## rhombohedral copper stannate (R3̄)
ML-r²SCAN+U and HSE06 results
static dielectric constant: 8.9